Surrogate-model predictions

trigonal IrGe₄(0001) grown on hexagonal ZnO(101̄0) was studied in surrogate r2SCAN+rVV10 (remark: this method failed a lab check: work of separation), where its separation work equals 1.59 J/m^2.
cubic SiGe(110) grown on double perovskite Ca₃WO₆(001) was studied in surrogate r2SCAN+rVV10, where its separation work equals 1.36 J/m^2.
Within surrogate r2SCAN+rVV10, Fm-3m ZrN(100) on Cc Ga2Se3(010) (remark: this method failed a lab check: work of separation) is found to have a separation work of 1.36 J/m^2.
Within surrogate r2SCAN+rVV10, orthorhombic ZrSi(010) grown on cubic La₂Hf₂O₇(110) (remark: this method failed a lab check: work of separation) is found to have a separation work of 0.95 J/m^2.
Within surrogate r2SCAN+rVV10, P213 CoSi(100) on Pm-3m TmAu(100) is found to have a separation work of 3.37 J/m^2.
hexagonal YGa₂(0001) grown on cubic TmAu(111) was studied in surrogate r2SCAN+rVV10, where its separation work equals 2.4 J/m^2.
Within surrogate r2SCAN+rVV10, Fd-3m Ge(111) on I4/mmm Sr4As2O(110) is found to have a separation work of 1.08 J/m^2.
hexagonal Cd(101̄0) grown on hexagonal WSe₂(0001) was studied in surrogate r2SCAN+rVV10 (remark: this method failed a lab check: work of separation), where its separation work equals 0.44 J/m^2.
tetragonal CdSnAs₂(110) grown on orthorhombic Ca₂Si(011) was studied in surrogate r2SCAN+rVV10, where its separation work equals 1.4 J/m^2.
Pbam Ru5Si3(010) on P6/mmm YSi2(11-20) was studied in surrogate r2SCAN+rVV10, where its separation work equals 3.48 J/m^2.
I4/mmm In(110) on I-42d ZnSiAs2(110) was studied in surrogate r2SCAN+rVV10 (remark: this method failed a lab check: work of separation), where its separation work equals 0.9 J/m^2.
Fm-3m CeO2(110) on Cmce BaB2Se6(001) was studied in surrogate r2SCAN+rVV10, where its separation work equals 0.4 J/m^2.
cubic CoSi(111) grown on tetragonal CuAl₂(110) was studied in surrogate r2SCAN+rVV10, where its separation work equals 3.54 J/m^2.
Within surrogate r2SCAN+rVV10, marcasite-type CuSe₂(010) grown on cubic Ba₃SnO(100) is found to have a separation work of 2.07 J/m^2.
tetragonal PtS(100) grown on cubic Li₂S(111) was studied in surrogate r2SCAN+rVV10, where its separation work equals 1.22 J/m^2.
Pm-3m TiRu(110) on Fm-3m RbH(100) was studied in surrogate r2SCAN+rVV10 (remark: this method failed a lab check: work of separation), where its separation work equals 1.18 J/m^2.
Within surrogate r2SCAN+rVV10, tetragonal Nb₅Si₃(110) grown on trigonal SiO₂(101̄1) (remark: this method failed a lab check: work of separation) is found to have a separation work of 3.2 J/m^2.
Within surrogate r2SCAN+rVV10, bcc K(111) grown on trigonal Co₂AlSi₂(0001) is found to have a separation work of 1.28 J/m^2.
Within surrogate r2SCAN+rVV10, F-43m InP(110) on Pm-3m Sr3BiN(110) is found to have a separation work of 0.78 J/m^2.
the Al-terminated Nb₂AlC(0001)–Ga(010) interface was studied in surrogate r2SCAN+rVV10 (remark: this method has passed no lab check, and failed one on pairs that react), where its ideal work of separation (W_sep) equals 2.35 J/m^2.
Within surrogate r2SCAN+rVV10, Fm-3m Pd(110) on Fm-3m LiH(100) (remark: this method failed a lab check: work of separation) is found to have a separation work of 1.96 J/m^2.
Within surrogate r2SCAN+rVV10, hexagonal Hf₅Si₃(101̄0) grown on rhombohedral BaTiO₃(112̄0) (remark: this method failed a lab check: work of separation) is found to have a separation work of 2.51 J/m^2.
Pm-3m TmTl(110) on Fm-3m SrSe(100) was studied in surrogate r2SCAN+rVV10 (remark: this method failed a lab check: work of separation), where its separation work equals 0.78 J/m^2.
cubic TmMg(100) grown on tetragonal Nb₅Te₄(110) was studied in surrogate r2SCAN+rVV10, where its separation work equals 1.88 J/m^2.
Cr(110) on Si3N4(10−10) (α-silicon nitride structure) was studied in surrogate r2SCAN+rVV10 (remark: this method failed its lab check), where its ideal work of separation (W_sep) equals 2.65 J/m^2.
hexagonal Ti(0001) grown on trigonal CdAs₂O₆(101̄0) was studied in surrogate r2SCAN+rVV10 (remark: this method failed a lab check: work of separation), where its separation work equals 5.89 J/m^2.
Within surrogate r2SCAN+rVV10, I4/mmm TiAl3(001) on I41/a CaMoO4(001) (remark: this method failed a lab check: work of separation) is found to have a separation work of 1.67 J/m^2.
Within surrogate r2SCAN+rVV10, tetragonal Hf₂Si(001) grown on rock-salt LiH(100) (remark: this method failed a lab check: work of separation) is found to have a separation work of 1.4 J/m^2.
Fm-3m HoS(100) on I41/amd NbBO4(110) was studied in surrogate r2SCAN+rVV10 (remark: this method failed a lab check: work of separation), where its separation work equals 1.26 J/m^2.
I4/mmm TiGa3(112) on C2/c BiO2(100) was studied in surrogate r2SCAN+rVV10 (remark: this method failed a lab check: work of separation), where its separation work equals 2.14 J/m^2.
Within surrogate r2SCAN+rVV10, cubic LaS(100) grown on cubic BaZrO₃(100) (remark: this method failed a lab check: work of separation) is found to have a separation work of 1.7 J/m^2.
Within surrogate r2SCAN+rVV10, the BaF₂(110)–Ag(001) interface (remark: this method failed a lab check: a work of adhesion's change between two substrates) is found to have an ideal work of separation (W_sep) of 0.37 J/m^2.